crystal, symmetry, system, method, remark, result
"amorphous Si–Sr–Y–O–N (26.2 at.% Si, 8.1 at.% Sr, 6 at.% Y, 40 at.% O and 19.7 at.% N)", -, -, ML-HSE06 hybrid DFT, a learned potential made the glass, predicted gap with tail states 4.38 eV
AlCo4S8, P63/mmc, -, ML-HSE06 hybrid DFT, -, predicted band gap 0.00 eV
"largely disordered CdSc on top of HfO2, interfacial oxygen 7 nm⁻²", -, -, ML-r2SCAN meta-GGA, a learned potential made the glass; this method failed a lab check, effective work function 3.55 eV
TaO2(100) grown on ZrGe2(001), -, -, ML-r2SCAN+rVV10, this method failed a lab check, work of separation 1.26 J/m²
"In0.125Al0.6875Ga0.1875N/In0.125Al0.25Ga0.625N, strained to ZnO (0001)", -, -, ML-HSE06 with spin–orbit coupling, this method failed a lab check, hole barrier from the first layer into the second -0.26 eV
Sc4TiIn3, I4/mmm, -, ML-r2SCAN meta-GGA, -, shear modulus 38.6 GPa
"amorphous Si–Y–Mg–O–N (28.1 at.% Si, 8.2 at.% Y, 2.7 at.% Mg, 40.9 at.% O and 20.1 at.% N)", -, -, ML-r2SCAN meta-GGA, a learned potential made the glass, static dielectric constant 9.1
Tm5Sc5Te16, R3m, -, ML-r2SCAN meta-GGA, -, resistivity at 300 K 81 μΩ cm
"KNbO3/BaSnO3, strained to LSAT (001)", -, -, an ML model of a dielectric-dependent hybrid with spin–orbit coupling, this method failed a lab check, hole barrier from the first layer into the second 0.44 eV
VZr3O8, I-42m, "O migration by the vacancy mechanism, charge: -2, path: the easiest", ML-HSE06 on a learned potential's paths, -, migration barrier 0.35 eV
Al2TeSe4, I4/m, -, ML-HSE06 hybrid DFT, -, electronic permittivity 7.73
SrRhZnGe2, P-4m2, -, ML-r2SCAN meta-GGA, -, plasma frequency 4.72 eV
BaGa2Si2O8, P21/c, Pd at the Si position (Pd(Si)), ML-r2SCAN with HSE06 band edges, further charges may be stable, transition level above valence band (0/-1) 3.27 eV
Ni(PF6)2, P-1, -, ML-r2SCAN+U, without LO-TO splitting, highest zone-center phonon frequency 938 cm⁻¹
Er3InS6, Pnnm, (100) surface, ML-r2SCAN meta-GGA, 4f levels left out, ionization potential 6.09 eV
antimony pentoxide(001), C2/m, from the bulk band edges, ML-r2SCAN+rVV10, -, ionization potential 9.04 eV
Sr3Sn2P4(10-1), P21/c, from the bulk band edges, ML-r2SCAN meta-GGA, -, ionization potential 4.05 eV
ordered ZnGe0.5Si0.5As2, I-4, Sb at the Ge position (Sb(Ge)), "an ML model of the study of a defect (r2SCAN+rVV10, against HSE06's band edges)", further charges may be stable, "defect's formation energy in mid-gap, under the growth that favours it 0.91 eV"
Sr4Ag2Ga, R-3m, -, ML-r2SCAN meta-GGA, -, plasma frequency 2.70 eV
Mg6PdSn2, P-62m, -, ML-r2SCAN meta-GGA, -, predicted band gap 0.00 eV
Y6MgZn5FeCu3(11-23), R32, -, ML-r2SCAN meta-GGA, -, work function 3.39 eV
RbTbGeS4, P21, (001) surface, ML-r2SCAN meta-GGA, 4f levels left out, ionization potential 4.14 eV
Sc2In6Ge3Ru, Cmmm, -, "ML-r2SCAN, quasi-harmonic to first order", -, mean linear thermal expansion at 300 K by r2SCAN 15.5 10⁻⁶/K
FePd8Al2, Fmmm, -, ML-r2SCAN meta-GGA, -, plasma frequency 4.23 eV